Estimates, from a fitted model

For each compound: ML-estimated atomic volume Ω [Å³]; ML-estimated thermal expansion coefficient [10⁻⁶/K]; ML-estimated Debye θ [K]; ML-estimated highest Raman-active frequency [cm⁻¹]; ML-estimated thermal conductivity [W/(m K)]
Yb$_{3}$Sn$_{11}$ = 26.4, 18, 190, 160, 23
Rb$_{3}$OsO$_{4}$ = 19.75, 23, 200, 740, 1.5
SrLi2SnSe4 = 25.1, 18, 220, 340, 1.4
Hg$_{2}$P$_{2}$H$_{12}$C$_{6}$Cl$_{6}$O (P-1) = 14.92, 30, 170, 3000, 0.9
Tb3Mg2V3O14 = 12.74, 6.5, 450, 910, 3.1
KBa$_{3}$B$_{11}$O$_{20}$ = 12.15, 19, 360, 1500, 3.1
Sr$_{2}$SnTe$_{3}$H$_{2}$ (Pnma) = 27.1, 19, 180, 1300, 1.0
ErAu$_{4}$ = 18.47, 15, 190, 170, 43